## LiCu2SbO4 (C2/c), (11-1) surface
ML-DFT-r2SCAN results
γ_surf: 0.64 J/m^2

## (01-13) trigonal Ac4O5Se surface (P-3m1, #164)
ML-DFT-r2SCAN results
γ_surf: 0.75 J/m^2

## (20-1) monoclinic NiMg2S4 surface (C2/m, #12)
ML-DFT-r2SCAN results
γ_surf: 0.39 J/m^2

## (10-2) monoclinic RhTe4 surface (P2/m, #10)
ML-r2SCAN+rVV10 results
γ_surf: 0.39 J/m^2

## (11-24) hexagonal TlCuTe surface (P-6m2, #187)
ML-r2SCAN+rVV10 results
γ_surf: 0.38 J/m^2

## (110) tetragonal Sr4Sb2Te surface (I4mm, #107)
ML-DFT-r2SCAN results
γ_surf: 0.55 J/m^2

## KSnF3 (P21/m), (001) surface
ML-r2SCAN+rVV10 results
γ_surf: 0.21 J/m^2

## (11-20) rhombohedral K3Bi2InS6 surface (R3m, #160)
ML-r2SCAN+rVV10 results
γ_surf: 0.53 J/m^2

## (111) orthorhombic TaVGe2 surface (Pbam, #55)
ML-DFT-r2SCAN results
γ_surf: 1.78 J/m^2

## (001) monoclinic barium sulfate surface (P21/c, #14)
ML-r2SCAN+rVV10 results
γ_surf: 0.49 J/m^2

## (11-1) triclinic GdY17Ga6O36 surface (P1, #1)
ML-DFT-r2SCAN results
γ_surf: 1.25 J/m^2

## (001) orthorhombic Rb6CeSb3 surface (Immm, #71)
ML-DFT-r2SCAN results
γ_surf: 0.20 J/m^2

## (1-10) triclinic Ca3MgNi4(SO4)8 surface (P-1, #2)
ML-r2SCAN+U results
γ_surf: 0.52 J/m^2

## (100) tetragonal Ti2MoSb2AsTe4 surface (I-42m, #121)
ML-r2SCAN+rVV10 results
γ_surf: 0.77 J/m^2

## Na2ScAlS4 (P2/m), (001) surface
ML-r2SCAN+rVV10 results
γ_surf: 0.69 J/m^2

## CoAl6 (Cmcm), (001) surface
ML-r2SCAN+rVV10 results
γ_surf: 1.25 J/m^2

## (201) monoclinic Sm4Cu2O7 surface (C2/m, #12)
ML-r2SCAN+U results
γ_surf: 0.93 J/m^2

## (11-1) monoclinic Ac3Tl3SnSe4S4 surface (C2/m, #12)
ML-DFT-r2SCAN results
γ_surf: 0.29 J/m^2

## BaRh5Si2 (Immm), (112) surface
ML-DFT-r2SCAN results
γ_surf: 1.49 J/m^2

## (10-12) hexagonal Sc2Fe2I surface (P63/mmc, #194)
ML-r2SCAN+rVV10 results
γ_surf: 1.16 J/m^2

## Sr2MgBi2 (Cmc21), (130) surface
ML-r2SCAN+rVV10 results
γ_surf: 0.64 J/m^2

## (11-23) rhombohedral In3GaS6 surface (R-3, #148)
ML-DFT-r2SCAN results
γ_surf: 0.33 J/m^2

## (2-1-13) trigonal Sr3SnGeB12 surface (P31m, #157)
ML-DFT-r2SCAN results
γ_surf: 1.54 J/m^2

## (211) tetragonal Li2CoH2 surface (I4/mmm, #139)
ML-r2SCAN+rVV10 results
γ_surf: 0.83 J/m^2